ML estimates for materials that may not exist (not simulated directly).

- Cr2RbO6 (Imm2, no. 44): ML-r²SCAN stiffness matrix element C33 25 GPa